Calculated results with some random noise added

{"formula": "Si-I", "case": "substitutional aluminum impurity adjacent to interstitial copper", "xc": "approximate DFT-HSE06", "pairing energy for E_F = E_v + E_g/2 (positive means attraction) [eV]": 0.71}
{"formula": "4H-CSi", "sg": "P6_3mc", "case": "substitutional arsenic impurity at the silicon site adjacent to a substitutional boron impurity at the carbon site", "xc": "approximate DFT-HSE06", "(+/0) level relative to the valence band maximum [eV]": -0.43}